Machine-learning estimates, not calculations

{"compound": "P63/mmc Re(0001) on R-3m TlErS2(0001)", "method": "ML-estimated r2SCAN+rVV10", "remark": "this method failed a lab check: work of separation", "work of separation [J/m²]": 0.78}
{"compound": "P63/mmc Zr(0001) on Pnna SnWO4(010)", "method": "ML-estimated r2SCAN+rVV10", "remark": "this method failed a lab check: work of separation", "work of separation [J/m²]": 2.08}